These calculated values have been blurred a little, so none is exact

| compound | symmetry | system | method | (1 0 0) in-plane migration barrier [eV] |
|---|---|---|---|---|
| monoclinic ZrO<sub>2</sub> (zirconium(IV) oxide) | P2<sub>1</sub>/c, monoclinic | He<sub>i</sub> diffusion, monoclinic, charge state 0 | approximate HSE06 hybrid DFT | 1.82 |